According to ML-r2SCAN+rVV10 with HSE06 band edges, the point defect V_Sb in indium(III) antimonide (InSb) [P6₃mc, #186] (in the growth that favours it most) (remark: further charges may be stable) has a formation energy (EF = Eg/2) of 2.09 eV. According to an ML model of the study of a defect (r2SCAN, against HSE06's band edges), the point defect Hᵢ in Ag₂AsCuO₄ [P1, #1] (remark: further charges may be stable) has a defect formation energy E_f (EF at midgap, most favorable chemical potentials) of 0.74 eV. According to ML-r2SCAN+rVV10 with HSE06 band edges, the point defect As_Se in indium monoselenide (InSe) [P6₃/mmc, #194] (in the growth that favours it most) (remark: further charges may be stable) has a formation energy (EF = Eg/2) of 0.87 eV. According to ML-r2SCAN+rVV10 with HSE06 band edges, the point defect N_Te in BaCa₅Te₆ [C2/m, #12] (in the growth that favours it most) (remark: further charges may be stable) has a formation energy (EF = Eg/2) of 2.13 eV. At the ML-r2SCAN+rVV10 with HSE06 band edges level, the point defect V_Mg in As₄Ga₂MgSi [Pmn2₁, #31] (in the growth that favours it most) (remark: further charges may be stable) shows a formation energy (EF = Eg/2) of 1.37 eV. At the ML-r2SCAN+rVV10 with HSE06 band edges level, Cu vacancy in K4Cu2Te2S [Pbcn] (in the growth that favours it most) (remark: further charges may be stable) shows a formation energy (EF = Eg/2) of 0.52 eV. At the ML model of the study of a defect (r2SCAN, against HSE06's band edges) level, the point defect Liᵢ in La₃O₆Sn [R3̄, #148] (remark: further charges may be stable) shows a defect formation energy E_f (EF at midgap, most favorable chemical potentials) of 0.87 eV. At the ML-r2SCAN with HSE06 band edges level, the point defect La_Sr in CaO₂Sr [I4₁/amd, #141] (in the growth that favours it most) (remark: further charges may be stable) shows a formation energy (EF = Eg/2) of -1.60 eV. At the ML-r2SCAN+rVV10 with HSE06 band edges level, the point defect Os_Ge in germanium(IV) sulfide (GeS₂) [P4₂/nmc, #137] (in the growth that favours it most) (remark: further charges may be stable) shows a formation energy (EF = Eg/2) of 1.93 eV. At the ML-r2SCAN+rVV10 with HSE06 band edges level, the point defect Ce_Mo in CeMo₆S₂Se₆ [R3̄, #148] (in the growth that favours it most) (remark: further charges may be stable) shows a formation energy (EF = Eg/2) of 2.69 eV. According to ML-r2SCAN with HSE06 band edges, the point defect V_Te in CuFMgTe [P4/nmm, #129] (in the growth that favours it most) (remark: further charges may be stable) has a formation energy (EF = Eg/2) of 2.22 eV. According to an ML model of the study of a defect (r2SCAN+rVV10, against HSE06's band edges), the point defect Cuᵢ in BeTe₂Zn [R3m, #160] (remark: further charges may be stable) has a defect formation energy E_f (EF at midgap, most favorable chemical potentials) of 1.80 eV. At the ML-r2SCAN with HSE06 band edges level, Ho on Ca's site in CaPdP2O7 [Imma] (in the growth that favours it most) (remark: further charges may be stable) shows a formation energy (EF = Eg/2) of 1.31 eV. According to ML-r2SCAN+rVV10 with HSE06 band edges, the point defect V_Zn in Fe₂GeSe₄Zn [I4̄, #82] (in the growth that favours it most) (remark: further charges may be stable) has a formation energy (EF = Eg/2) of 0.16 eV. At the ML-r2SCAN with HSE06 band edges level, Cr on Ta's site in InTaO4 [P2/c] (in the growth that favours it most) (remark: further charges may be stable) shows a formation energy (EF = Eg/2) of 0.89 eV. According to an ML model of the study of a defect (r2SCAN+rVV10, against HSE06's band edges), the point defect Auᵢ in ClMoSe [P1̄, #2] (remark: further charges may be stable) has a defect formation energy E_f (EF at midgap, most favorable chemical potentials) of 2.14 eV. At the ML-r2SCAN with HSE06 band edges level, the point defect Sr_Ag in AgGaMg₂S₄ [I4̄2m, #121] (in the growth that favours it most) (remark: further charges may be stable) shows a formation energy (EF = Eg/2) of 1.52 eV. At the ML-r2SCAN with HSE06 band edges level, the point defect Se_As in CdSb-type zinc monoarsenide (in the growth that favours it most) (remark: further charges may be stable) shows a formation energy (EF = Eg/2) of 1.35 eV. At the ML-r2SCAN with HSE06 band edges level, the point defect Se_O in BBrO₃Sr₂ [P321, #150] (in the growth that favours it most) (remark: further charges may be stable) shows a formation energy (EF = Eg/2) of 1.83 eV. According to an ML model of the study of a defect (r2SCAN, against HSE06's band edges), B on Si's site in SiGe [F-43m] (remark: further charges may be stable) has a defect formation energy E_f (EF at midgap, most favorable chemical potentials) of 0.63 eV. At the ML model of the study of a defect (r2SCAN, against HSE06's band edges) level, the point defect Pᵢ in Cu₂HgS₄Sn [I4̄2m, #121] (remark: further charges may be stable) shows a defect formation energy E_f (EF at midgap, most favorable chemical potentials) of 2.72 eV. According to ML-r2SCAN+rVV10 with HSE06 band edges, the point defect S_Se in SSe₄₇Si₂₄ [P1, #1] (in the growth that favours it most) (remark: further charges may be stable) has a formation energy (EF = Eg/2) of -0.05 eV. According to ML-r2SCAN with HSE06 band edges, the point defect Al_Sn in Ba₂Sn [Pnma, #62] (in the growth that favours it most) (remark: further charges may be stable) has a formation energy (EF = Eg/2) of 0.49 eV. According to an ML model of the study of a defect (r2SCAN, against HSE06's band edges, with one trapped carrier's self-interaction removed), the point defect Al_Zn in CdSSe₄Zn₄ [Imm2, #44] (remark: further charges may be stable) has a defect formation energy E_f (EF at midgap, most favorable chemical potentials) of -0.29 eV.